| compound | space group | functional | B0 [GPa] |
|---|---|---|---|
| Sn6Ir4La | I-42m, tetragonal | ML-r²SCAN | 134 |
| RbPO2NH | R-3, rhombohedral | ML-r²SCAN | 31.1 |